Surrogate-model predictions

At the ML-estimated HSE06 level, the N(O)-P(Hf) complex in o-HfO2 (space group Pca21) shows a binding energy Eb (positive = bound) for N(O) (q = +1) + P(Hf) (q = +1) -> (N(O)-P(Hf)) (q = +2) of 1.21 eV.

At the estimated HSE06 level, N on O's site next to interstitial Be in rutile SnO2 (space group P42/mnm) shows a binding energy Eb (positive = bound) for N(O) (q = 0) + Be(i) (q = +2) -> (N(O)-Be(i)) (q = +2) of 0.12 eV.

According to ML-estimated HSE06, the H(i)-Na(i) complex in quartz (SiO2) (space group P3221) has a binding energy Eb (positive = bound) for H(i) (q = +1) + Na(i) (q = +1) -> (H(i)-Na(i)) (q = +2) of -1.13 eV.

According to estimated HSE06, the Ga(Si)-Cl(i) complex in c-Si has a binding energy Eb (positive = bound) for n-type limit, EF = Ec of 0.69 eV.

According to estimated HSE06, the P(Si)-Te(Si) complex in 4H-SiC has a binding energy Eb (positive = bound) for neutral defects of 0.4 eV.

According to surrogate HSE06, the V(N)-Cr(i) complex in wurtzite GaN has a binding energy Eb (positive = bound) for V(N) (q = +1) + Cr(i) (q = +1) -> (V(N)-Cr(i)) (q = +2) of 0.77 eV.